| Compound | Space group | Theory | Electron polaron binding [meV] |
|---|---|---|---|
| PaZn2N3O12 | P-43m | ML-r2SCAN | 355 |
| C6H12Cl2GeSe2 | Cmc21 | ML-r2SCAN+rVV10 and r2SCAN | 66 |
| BiSI (bismuth sulfoiodide) | Pnma | ML-r2SCAN+rVV10 and r2SCAN | 25 |
| PbBiO2Cl | Cmcm | ML-r2SCAN | 72 |
| Zn2Pt3O8 | C2/m | ML-r2SCAN | 59 |
| ordered Sn0.5Si0.5S2 | P-42c | ML-r2SCAN+rVV10 and r2SCAN | 28 |
| Hf4Mn15Si2P6O42 | P-1 | ML-r2SCAN | 157 |
| AlS2 | P-1 | ML-r2SCAN+rVV10 and r2SCAN | 48 |
| Sr2Mg2Pb2WSO12 | P4mm | ML-r2SCAN+rVV10 and r2SCAN | 198 |
| K2OsS5 | Cm | ML-r2SCAN+rVV10 and r2SCAN | 38 |
| MgSb2S4 | C2/m | ML-r2SCAN+rVV10 and r2SCAN | 38 |
| Sc2S3 | I41/amd | ML-r2SCAN | 57 |
| NaBe2GaSe4 | I-42m | ML-r2SCAN | 34 |
| Sc2SSe2 | Immm | ML-r2SCAN+rVV10 and r2SCAN | 39 |
| Ca2Ge3O8 | C2/m | ML-r2SCAN | 130 |
| YTeCl | P4/nmm | ML-r2SCAN+rVV10 and r2SCAN | 29 |
| KGeON | Pca21 | ML-r2SCAN | 96 |
| BGaS3 | Cmc21 | ML-r2SCAN+rVV10 and r2SCAN | 35 |
| InH2PO3 | Pna21 | ML-r2SCAN | 165 |
| Sr2Ga2O5 | C2/m | ML-r2SCAN | 115 |
| Nd2MgO4 | C2/m | ML-r2SCAN | 175 |
| RbNaYTaO5 | P4/nmm | ML-r2SCAN | 194 |
| Ba2OTe | P4/nmm | ML-r2SCAN+rVV10 and r2SCAN | 57 |
| Y2CrF9 | P-3m1 | ML-r2SCAN | 347 |